Task: estimate the ML-r2SCAN+rVV10 result for LuU (space group Pm-3m).
Answer: bulk modulus B 63 GPa

Q: What does ML-r2SCAN+rVV10 give for KScP2S6 (space group P-31c)?
A: The bulk modulus B is 17 GPa.

Task: estimate the ML-DFT-r2SCAN result for Ni2CaN2 (space group I4/mmm).
Answer: bulk modulus B 127 GPa

Task: estimate the ML-DFT-r2SCAN result for Sr12SiRh18S3O38 (space group P-1).
Answer: bulk modulus B 117 GPa

Q: What does ML-DFT-r2SCAN give for BaSi4 (space group P4/mmm)?
A: The bulk modulus B is 64 GPa.

Task: estimate the ML-DFT-r2SCAN result for Pd3MnCa2As4 (space group P-4m2).
Answer: bulk modulus B 90 GPa

Q: What does ML-r2SCAN+U give for CrSnAsO6 (space group P312)?
A: The bulk modulus B is 222 GPa.

Task: estimate the ML-DFT-r2SCAN result for WErO4F (space group Cm).
Answer: bulk modulus B 90 GPa